These calculated values have been blurred a little, so none is exact

Formula & System & Method & Result \\
\hline
Al2O3 & interstitial H atom [-1], corundum & approximate r2SCAN & kinetic barrier to long-range diffusion (in all three dimensions) 1.01 eV \\
monoclinic HfO2 & first-neighbour pair formed by a single H interstitial and N substituting for O & approximate HSE06 & complex binding energy, N_O(-1) + H_i(+1) → N_O–H_i(0) 0.89 eV \\